These calculated values have been blurred a little, so none is exact

diamond cubic Si [Fd-3m], In on Si's site next to S on Si's site by approximate HSE06 => E_b for In_Si (q = -1) + S_Si (q = +2) -> (In_Si-S_Si) (q = +1) (energy released on pairing) 1.61 eV
α-Al2O3 [R-3c], C on Al's site next to Zr on Al's site by approximate HSE06 (remark: C_Al–Zr_Al(0) has rearranged away from the named sites) => E_b for C_Al (q = -1) + Zr_Al (q = +1) -> (C_Al-Zr_Al) (q = 0) (energy released on pairing) 2.45 eV
tetragonal STO [I4/mcm], Sc–La complex (Sc_Ti–La_Sr) by approximate HSE06 (remark: sensitive to the host's soft mode; the perfect host can distort, which the reference lacks) => E_b for E_F = E_v + E_g/2 (energy released on pairing) -0.13 eV
4H-silicon carbide, vacancy–Cl complex (Vac_C–Cl_C) by approximate HSE06 (remark: Cl_C–v_C(+4) may not be converged) => E_b for Cl_C (q = +3) + Vac_C (q = +1) -> (Cl_C-Vac_C) (q = +4) (energy released on pairing) -0.51 eV
baddeleyite-type hafnia, N–Ti complex (N_i–Ti_Hf) by approximate HSE06 (remark: Ti_Hf–N_i(-3) can rearrange into a lower defect; Ti_Hf–N_i can rearrange into a lower defect; N_i(-3) can rearrange into a lower defect; the host may rearrange around N_i(-3); N_i can rearrange into a lower defect) => E_b for Ti_Hf (q = 0) + N_i (q = -3) -> (Ti_Hf-N_i) (q = -3) (energy released on pairing) 0.53 eV
monoclinic zirconium dioxide, Ca–C complex (Ca_Zr–C_O) by approximate HSE06 => E_b for C_O (q = 0) + Ca_Zr (q = -2) -> (C_O-Ca_Zr) (q = -2) (energy released on pairing) 0.55 eV
cubic gallium(III) arsenide, Te–Te complex (Te_As–Te_As) by approximate HSE06 => E_b for Te_As (q = +1) + Te_As (q = +1) -> (Te_As-Te_As) (q = +2) (energy released on pairing) -0.27 eV
alpha-quartz silicon dioxide [P3221], H–B complex (H_i–B_Si) by approximate HSE06 => E_b for p-type limit, E_F = E_v (energy released on pairing) -0.3 eV